Estimates for ideal, clean interfaces

compound	method	remark	work of separation [J/m²]
Fm-3m actinium(110) on Cmcm Zr3AlN(010)	ML-r²SCAN+rVV10	-	2.1
Pnma Ir2Si(001) on Pm-3m TbHg(100)	ML-r²SCAN+rVV10	-	4.05
P63/m Nb3S4(10-10) on Pnma SrIn2O4(001)	ML-r²SCAN+rVV10	this method failed a lab check: work of separation	2.1
Fm-3m cobalt(111) on F-43m gallium phosphide (110)	ML-r²SCAN+rVV10	this method failed a lab check: work of separation	2.51